Rough figures, taken from calculations and perturbed at random.

Approximate HSE06 + SOC | In₀.₁₂₅Al₀.₃₇₅Ga₀.₅N/GaN, coherently strained to (10−10)-oriented GaN | CBO (GaN − In₀.₁₂₅Al₀.₃₇₅Ga₀.₅N) | -0.04 eV
At the approximate HSE06 + SOC level, the CBO (GaAs₀.₃₁₂₅Sb₀.₆₈₇₅ − In₀.₄₃₇₅Al₀.₅₆₂₅As) for Al₀.₅₆₂₅In₀.₄₃₇₅As/GaSb₀.₆₈₇₅As₀.₃₁₂₅, coherently strained to (001)-oriented InP is about 0.2 eV.
Turning to Al₀.₃₇₅Ga₀.₆₂₅As₀.₆₂₅P₀.₃₇₅/In₀.₃₇₅Ga₀.₆₂₅As₀.₃₁₂₅P₀.₆₈₇₅, coherently strained to (001)-oriented GaAs, the approximate HSE06 + SOC CBO (In₀.₃₇₅Ga₀.₆₂₅As₀.₃₁₂₅P₀.₆₈₇₅ − Al₀.₃₇₅Ga₀.₆₂₅As₀.₆₂₅P₀.₃₇₅) amounts to -0.4 eV.
Within the approximate HSE06 + SOC approximation, the CBO (AlAs₀.₂₅Sb₀.₇₅ − Al₀.₇₅Ga₀.₂₅Sb) for Ga₀.₂₅Al₀.₇₅Sb/AlSb₀.₇₅As₀.₂₅, coherently strained to (001)-oriented GaSb takes the value -0.03 eV.
Based on approximate dielectric-dependent hybrid + SOC, the CBO (Ba₀.₅Sr₀.₅HfO₃ − LaSc₀.₂₅In₀.₇₅O₃) for LaSc0.25In0.75O3/Ba0.5Sr0.5HfO3 on Ba0.5Sr0.5HfO3(001) (remark: this method failed a lab check: barrier for electrons) is estimated at 0.1 eV.
In the approximate HSE06 + SOC description of Ga₀.₄₃₇₅In₀.₅₆₂₅As/AlSb₀.₅As₀.₅, coherently strained to (110)-oriented AlAs₀.₅Sb₀.₅, the CBO (AlAs₀.₅Sb₀.₅ − In₀.₅₆₂₅Ga₀.₄₃₇₅As) is about 1.0 eV.
Here the CBO (In₀.₆₈₇₅Al₀.₂₅Ga₀.₀₆₂₅As₀.₉₃₇₅P₀.₀₆₂₅ − In₀.₆₂₅Al₀.₃₇₅As₀.₃₁₂₅P₀.₆₈₇₅) for In₀.₆₂₅Al₀.₃₇₅As₀.₃₁₂₅P₀.₆₈₇₅/In₀.₆₈₇₅Al₀.₂₅Ga₀.₀₆₂₅As₀.₉₃₇₅P₀.₀₆₂₅, coherently strained to (001)-oriented InP is given by approximate HSE06 + SOC as -0.4 eV.
